Machine-learning estimates, not calculations

We ran estimated HSE06 on the (C_i + Ta_Ga) complex in GaAs (remark: shallow levels aren't counted) and found that its trap level E_t − E_v (+/0) is 0.8 eV.
We ran ML-predicted HSE06 on the (Zn_i + Fe_Zn) complex in ZnO and found that its pairing energy for n-type limit, E_F = E_c (> 0 is attractive) is 0.76 eV.
We ran ML-HSE06 on the (Co_i + Ge_Y) complex in cubic Y2O3 [No. 206] (remark: shallow levels aren't counted) and found that its trap level E_t − E_v (0/-) is 4.41 eV.
We ran ML-HSE06 on the (Ni_i + Be_Si) complex in 4H-SiC (remark: shallow levels aren't counted) and found that its trap level E_t − E_v (-/2-) is 2.23 eV.
When the (Ni_i + H_i) complex in Si is calculated with ML-predicted HSE06 (remark: shallow levels aren't counted), the trap level E_t − E_v (+/-) is 0.63 eV.
We ran estimated HSE06 on the (Na_i + Se_O) complex in tetragonal GeO2 (remark: shallow levels aren't counted) and found that its trap level E_t − E_v (2+/+) is 0.62 eV.
We ran ML-r2SCAN on Co interstitial migration in anatase TiO2 (1+ charge state) and found that its migration barrier is 0.88 eV.
When Cr interstitial migration in bulk 2H-WSe2 (3+ charge state) is calculated with estimated r2SCAN, the migration barrier is 1.26 eV.
When the Al–vacancy pair moving on the N sublattice in TiN is calculated with ML-estimated r2SCAN, the migration barrier is 4.07 eV.
We ran ML-HSE06 on the (Ca_Si + B_Si) complex in α-quartz SiO2 [No. 154] (remark: shallow levels aren't counted) and found that its trap level E_t − E_v (0/-) is 2.61 eV.
We ran estimated HSE06 on N on O's site next to Re on Hf's site in monoclinic HfO2 [P21/c] (remark: shallow levels aren't counted) and found that its trap depth E_c − E_t (8+/7+) is 5.54 eV.
When the (H_i + C_i) complex in monoclinic ZrO2 [No. 14] is calculated with ML-HSE06, the pairing energy for E_F = E_v + E_g/2 (> 0 is attractive) is -0.15 eV.
We ran ML-estimated HSE06 on Be on Si's site next to a vacancy of N in Si2N2O [Cmc21] (remark: shallow levels aren't counted) and found that its trap level E_t − E_v (-/2-) is 5.61 eV.
When As on N's site next to interstitial C in wurtzite AlN [P63mc] is calculated with ML-estimated HSE06, the pairing energy for As_N⁰ + C_i⁰ -> (As_N–C_i)⁰ (> 0 is attractive) is 0.77 eV.
When the (Ga_N + Br_N) complex in GaN is calculated with surrogate HSE06 (remark: shallow levels aren't counted), the trap level E_t − E_v (6+/4+) is 0.23 eV.
We ran estimated HSE06 on the (V_N + Na_Si) complex in β-Si3N4 (remark: shallow levels aren't counted) and found that its trap depth E_c − E_t (0/2-) is 3.87 eV.
We ran surrogate r2SCAN on As migration by the vacancy mechanism in Ag [Fm-3m] (fcc, on Ag's site, paired with a vacancy of Ag) and found that its migration barrier is 0.51 eV.
We ran surrogate HSE06 on the (Na_B + Na_B) complex in cubic BAs [No. 216] and found that its pairing energy for n-type limit, E_F = E_c (> 0 is attractive) is -0.9 eV.
We ran ML-estimated HSE06 on the (Ti_Cu + As_O) complex in cuprite Cu2O and found that its pairing energy for As_O⁰ + Ti_Cu⁺ -> (As_O–Ti_Cu)⁺ (> 0 is attractive) is 0.65 eV.
When the (Li_i + V_La) complex in rhombohedral AlLaO3 is calculated with ML-HSE06, the pairing energy for V_La⁰ + Li_i⁺ -> (V_La–Li_i)⁺ (> 0 is attractive) is 1.58 eV.
We ran estimated r2SCAN on Mo interstitial migration in zircon-type HfSiO4 (neutral charge state) and found that its migration barrier is 0.96 eV.
We ran estimated HSE06 on the (V_Hf + La_Zr) complex in ordered Hf0.5Zr0.5O2 [No. 7] (an ordered alloy) (remark: shallow levels aren't counted) and found that its trap level E_t − E_v (-/2-) is 1.89 eV.
When the (La_Al + As_Al) complex in alpha-Al2O3 [No. 167] is calculated with surrogate HSE06, the pairing energy for As_Al²⁻ + La_Al⁰ -> (As_Al–La_Al)²⁻ (> 0 is attractive) is 0.53 eV.
We ran surrogate HSE06 on the (Mg_Al + Cu_Al) complex in AlAs and found that its pairing energy for Cu_Al⁰ + Mg_Al⁻ -> (Cu_Al–Mg_Al)⁻ (> 0 is attractive) is 0.07 eV.
We ran ML-predicted HSE06 on the (Sn_Si + Ca_Zr) complex in ZrSiO4 [No. 141] (remark: shallow levels aren't counted) and found that its trap level E_t − E_v (2-/4-) is 6.34 eV.
When the (Li_In + Ge_In) complex in bixbyite In2O3 [No. 206] is calculated with surrogate HSE06 (remark: shallow levels aren't counted), the trap level E_t − E_v (+/0) is 0.79 eV.
We ran ML-estimated HSE06 on the (F_i + Cl_Te) complex in ZnTe and found that its pairing energy for Cl_Te⁺ + F_i⁻ -> (Cl_Te–F_i)⁰ (> 0 is attractive) is 0.8 eV.
We ran ML-HSE06 on the (K_i + N_P) complex in InP and found that its pairing energy for neutral pair from neutral constituents (> 0 is attractive) is 0.05 eV.
When the Al–vacancy pair moving on the Si sublattice in orthorhombic NiSi is calculated with ML-predicted r2SCAN, the migration barrier is 1.7 eV.
When the (O_i + Be_Ge) complex in zinc-blende Si0.5Ge0.5 (an ordered alloy) is calculated with ML-HSE06 (remark: shallow levels aren't counted), the trap level E_t − E_v (0/2-) is 0.05 eV.
When the (Li_i + Zn_Mo) complex in 2H-MoS2 [No. 194] is calculated with ML-HSE06 (remark: shallow levels aren't counted), the trap level E_t − E_v (0/-) is 0.15 eV.
When the (V_Sc + Sb_Sc) complex in cubic Sc2O3 is calculated with ML-predicted HSE06, the pairing energy for Sb_Sc⁰ + V_Sc³⁻ -> (Sb_Sc–V_Sc)³⁻ (> 0 is attractive) is 0.36 eV.